Machine-learning estimates, not calculations

At the surrogate r2SCAN+rVV10 level, a cubic PdCu3(111)/cubic InSb(110) stack (remark: this method failed a lab check: work of separation) shows an interfacial work of separation of 1.65 J/m^2.